Nb2 Ni1 (space group #140) | ML-r2SCAN | C12: 159 GPa
Al1 Ga2 Ni10 P2 Sb2 (space group #148) | ML-r2SCAN | C12: 113 GPa
Mo1 Nb14 Pt1 (space group #123) | ML-r2SCAN | C12: 143 GPa
Be3AsN (space group Pm-3m) | ML-r2SCAN | C12: 69 GPa
Rh5 W1 Zn2 (space group #139) | ML-r2SCAN | C12: 169 GPa
Li1 Mn1 O5 P1 (space group #15) | ML-r2SCAN | C12: 70 GPa
Al5 Ir6 V1 (space group #71) | ML-r2SCAN | C12: 175 GPa
Al1 In4 Pt1 Y2 (space group #62) | ML-r2SCAN | C12: 53 GPa
CaTiZn2Cu3 (space group Imma) | ML-r2SCAN | C12: 57 GPa
Na3Zn2F7 (space group I4/mmm) | ML-r2SCAN | C12: 44 GPa
Co7 Pd3 Pt6 Sb3 Y2 (space group #160) | ML-r2SCAN | C12: 126 GPa
Al2 In5 V1 (space group #139) | ML-r2SCAN | C12: 46 GPa